Estimates, from a fitted model

ML-estimated formation enthalpy [eV/atom]
CeIn4 intermetallic | -0.42
Pd13Y intermetallic | -0.21
CaLa2CuO5 | -3.0
Cs2.9Rb0.1ClO | -1.6
NbAl0.23Cu1.77 intermetallic [No. 194] | -0.09
O6 S1 Sn3 | -1.7
TmP0.97As0.03O4 | -3.4
EuNb2 intermetallic | 0.02
Al1 Os2 P1 S8 | -0.59
Cl2 I4 Mn1 | -0.56
GdRu3 intermetallic | -0.11
Cr0.6Ti0.4C0.98 (chromium titanium carbide) | -0.45
Ge11Ir2 | -0.16
BeV2O6 (beryllium vanadium oxide) | -2.5
TiGa intermetallic | -0.48
CrP2O6 | -2.4
samarium oxyfluoride | -4.2
O3.03Mo9.97 | -0.50
Cd0.9Ag0.1 intermetallic | -0.02
F1 P1 Se1 | -1.1
Yb4S (ytterbium sulfide) | -0.9
CuAs2 (copper arsenide) [No. 12] | -0.07
GdS2 | -2.0
La5Y11O24 (lanthanum yttrium oxide) | -3.9